Machine-learning estimates, not calculations

[ML-hybrid DFT (HSE06)] theta-Al2O3 [C2/m, no. 12], nearest-neighbor Fe_i–Ti_Al pair: pairing energy (neutral pair from neutral constituents, positive if bound) = 0.54 eV
[surrogate hybrid DFT (HSE06)] ZnO, nearest-neighbor Te_O–Ag_Zn pair: pairing energy (EF = Ev + Eg/2, positive if bound) = 0.64 eV